Q: What does ML-r2SCAN give for Sc2RhAl4Si2 in P-31m, no. 162?
A: The fraction of daylight transmitted by a 10-nm-thick film is 23.9 %.

Task: estimate the ML-r2SCAN+rVV10 result for Sr2AgAuP2 in P-6m2, no. 187.
Answer: fraction of daylight transmitted by a 10-nm-thick film 31.5 %

Task: estimate the ML-r2SCAN result for ZrMoPd in C2/m, no. 12.
Answer: fraction of daylight transmitted by a 10-nm-thick film 15.5 %

Q: What does ML-r2SCAN give for Ta3Pt2In3 in P-62m, no. 189?
A: The fraction of daylight transmitted by a 10-nm-thick film is 20.3 %.

Q: What does ML-r2SCAN give for ordered Pt2Ge0.5Si0.5 in P4/mmm, no. 123?
A: The fraction of daylight transmitted by a 10-nm-thick film is 27.3 %.

Q: What does ML-r2SCAN give for CaSc4Pd2 in R-3m, no. 166?
A: The fraction of daylight transmitted by a 10-nm-thick film is 41.8 %.

Task: estimate the ML-r2SCAN result for Th12Cr4Cl3F9 in Cmmm.
Answer: fraction of daylight transmitted by a 10-nm-thick film 31.5 %

Q: What does ML-r2SCAN give for Y4AgO7 in C2/m?
A: The fraction of daylight transmitted by a 10-nm-thick film is 94 %.

Task: estimate the ML-r2SCAN result for Bi4MoPd3 in P4/mmm, no. 123.
Answer: fraction of daylight transmitted by a 10-nm-thick film 19.4 %

Task: estimate the ML-r2SCAN result for ZnRh6SbP3 in P-6m2, no. 187.
Answer: fraction of daylight transmitted by a 10-nm-thick film 23.6 %

Q: What does ML-r2SCAN give for Ru2MoPd in Fm-3m, no. 225?
A: The fraction of daylight transmitted by a 10-nm-thick film is 7.81 %.

Task: estimate the ML-r2SCAN result for LaCa4 in I4/m, no. 87.
Answer: fraction of daylight transmitted by a 10-nm-thick film 48.2 %

Q: What does ML-r2SCAN give for Sc3BeGa2 in Cmmm, no. 65?
A: The fraction of daylight transmitted by a 10-nm-thick film is 19.3 %.

Q: What does ML-r2SCAN give for Mg2RhPd2Ag5 in P4/mbm, no. 127?
A: The fraction of daylight transmitted by a 10-nm-thick film is 30.2 %.

Q: What does ML-r2SCAN give for PtCoSn in F-43m, no. 216?
A: The fraction of daylight transmitted by a 10-nm-thick film is 28.2 %.

Q: What does ML-r2SCAN give for Zr2RhAl3 in P4/mbm?
A: The fraction of daylight transmitted by a 10-nm-thick film is 24.3 %.

Task: estimate the ML-r2SCAN result for BaHo3Cu2 in P6/mmm, no. 191.
Answer: fraction of daylight transmitted by a 10-nm-thick film 36.6 %

Task: estimate the ML-r2SCAN result for V3La in Pm-3n.
Answer: fraction of daylight transmitted by a 10-nm-thick film 16.6 %

Q: What does ML-r2SCAN give for Ni2Hf3Ga2N3 in I4/mmm, no. 139?
A: The fraction of daylight transmitted by a 10-nm-thick film is 35.2 %.

Q: What does ML-r2SCAN give for SrVSe3 in P63/mmc?
A: The fraction of daylight transmitted by a 10-nm-thick film is 56.4 %.

Task: estimate the ML-r2SCAN result for La2PdSn in Amm2, no. 38.
Answer: fraction of daylight transmitted by a 10-nm-thick film 30.2 %

Task: estimate the ML-r2SCAN result for V4Ni3 in P6/mmm.
Answer: fraction of daylight transmitted by a 10-nm-thick film 14.2 %

Q: What does ML-r2SCAN give for KSc3As2Ir3Se3 in C2/m, no. 12?
A: The fraction of daylight transmitted by a 10-nm-thick film is 40.3 %.

Task: estimate the ML-r2SCAN result for Hf2PtP in P2_1/m, no. 11.
Answer: fraction of daylight transmitted by a 10-nm-thick film 31.2 %